These calculated values have been blurred a little, so none is exact

m-HfO2, yttrium substitutional on hafnium complexed with a carbon substitutional on oxygen
functional: approximate HSE06
(0/-2) thermodynamic transition level below the conduction band edge: 1.84 eV

alpha-Al2O3, aluminum vacancy defect complexed with a germanium substitutional on aluminum
functional: approximate HSE06
remark: Ge_Al–v_Al can rearrange into a lower defect; v_Al can rearrange into a lower defect
E_bind for Ge(Al)^{•} + Vac(Al)′′′ -> (Ge(Al)–Vac(Al))′′ (> 0 is attractive): 1.81 eV